Rough figures, taken from calculations and perturbed at random.

For reference, the approximate HSE06 association energy ((C_Si–N_C)[0] from C_Si[0] + N_C[+1] + e⁻, positive = bound) for a C-on-Si antisite defect neighboring N substituting for C in 4H-SiC is 1.33 eV.
Note on In on Si's site next to Zn on Si's site in diamond cubic Si (Fd-3m): association energy (neutral pair from neutral constituents, positive = bound) with approximate HSE06 is about 0.86 eV.
What does approximate r²SCAN give for the segregation energy from bulk Si of a substitutional C impurity (Ge or Si site) at the Ge-on-Si(111) interface (sheet concentration of 0.65×10¹⁴ atoms/cm²)? -0.1 eV.
Approximate HSE06 + SOC VBM of AlAs0.9375P0.0625 relative to Al0.6875Ga0.3125As for the AlAs0.9375P0.0625–Al0.6875Ga0.3125As heterointerface on GaAs(001): about -0.4 eV.
If approximate r²SCAN is used for Ca substituting for Zr neighboring Sc substituting for Zr in monoclinic ZrO2 (P21/c) (remark: the host may rearrange around Ca_Zr–Sc_Zr(0); the host may rearrange around Ca_Zr–Sc_Zr(-1)), the resulting (0/−1) acceptor level above the valence band is -0.02 eV.
The approximate HSE06 value of the metastable (−2/−3) triple acceptor level below the conduction band for Ti substituting for Hf neighboring a Hf-site vacancy in zircon-type HfSiO4 is about 4.89 eV.
If approximate HSE06 is used for N substituting for P neighboring Te substituting for P in zinc-blende GaP (remark: the host may rearrange around N_P–Te_P(-1)), the resulting metastable (0/−1) acceptor level below the conduction band is 0.4 eV.
The short answer is that the approximate r²SCAN activation barrier for 3D migration (upper bound) for P migration by the interstitial mechanism in InGaZnO4 (P2/m, ordered crystalline, charge +5) (remark: In r2SCAN a form with the displaced host atom further from the guest, or the host further rearranged, lies up to 0.3 eV below the lowest compact form) is 4.89 eV.
In the case of N substituting for O neighboring Ta substituting for Sn in tetragonal rutile SnO2, the metastable (+2/+1) double donor level below the conduction band from approximate HSE06 is 2.8 eV.
This section concerns F-43m BeS(110) on I-42d ZnCN2(110), whose VBM of BeS relative to ZnCN2 in approximate r²SCAN+rVV10 with HSE06 band edges is about 0.53 eV.
Within the approximate HSE06 approximation, the (+1/0) donor level below the conduction band for O substituting for N neighboring a N self-interstitial in wurtzite AlN (P63mc) (remark: the host may rearrange around O_N–N_i(+1)) takes the value about 4.24 eV.
The approximate r²SCAN E_seg at the most stable site for a solid solution of cobalt in nickel at a temperature of 400 K is about 0.01 eV.
Property: E_seg at the most stable site; system: a solid solution of bromine in tungsten at a temperature of 900 K; approximate r²SCAN value: -3.31 eV.
The entry for F substituting for O neighboring Si substituting for Hf in HfZrO4 (Pc, ordered alloy) records the approximate r²SCAN metastable (+1/0) donor level above the valence band as about 3.8 eV.
Method: approximate HSE06; property: association energy (neutral pair from neutral constituents, positive = bound); structure: a substitutional Al impurity neighboring O in an interstitial position in diamond cubic Si (Fd-3m); value: -0.2 eV.
The interface segregation energy with respect to a bulk-like site in Al0.25Ga0.75As obtained with approximate r²SCAN for H as an interstitial at the interface of Al0.25Ga0.75As on GaAs(001) (0.78×10¹⁴ per cm²) is about -0.01 eV.
